Task: estimate the ML-r2SCAN+rVV10 with HSE06 band edges result for Cu2CdSiSe4(010) with a TaS2(0001) overlayer (remark: this method failed a lab check).
Answer: n-type SBH 1.10 eV

Task: estimate the ML-r2SCAN+U result for Li2MgTi3Ag4O10 [C2/m].
Answer: CBM effective mass 1.21 m_e

Task: estimate the ML-HSE06 with spin–orbit coupling result for Al0.0625Ga0.9375As0.0625Sb0.9375/Al0.125Ga0.875Sb on GaSb(110) (remark: this method failed a lab check).
Answer: CBO (Al0.125Ga0.875Sb − Al0.0625Ga0.9375As0.0625Sb0.9375) 0.16 eV

Q: What does ML-r2SCAN give for a (211)-oriented surface of cubic NaLa3Tl4 [Im-3m]?
A: The work function Φ is 3.03 eV.